Machine-learning estimates, not calculations

Formula & Symmetry & Case & Method & Result \\
\hline
α-Al2O3 & R-3c & nearest-neighbor pair of a missing O atom and a Nb_Al substitution & estimated HSE06 & reaction energy gain for Nb_Al(+2) + v_O(+2) → Nb_Al–v_O(+4) -1.55 eV \\
β-Ga2O3 & - & single Cu interstitial with La at a site normally held by Ga as its nearest neighbour & estimated HSE06 & reaction energy gain for La_Ga(0) + Cu_i(+1) → La_Ga–Cu_i(+1) 0.2 eV \\
monoclinic HfO2 & - & Zr_Hf-Cr_i complex & estimated HSE06 & Fermi-level-dependent binding energy at the conduction band's bottom 0.11 eV \\
hexagonal GaN & - & nearest-neighbor pair of a S_N substitution and F substituting for N & estimated HSE06 & binding energy (positive if they attract) (between neutral defects) 0.69 eV \\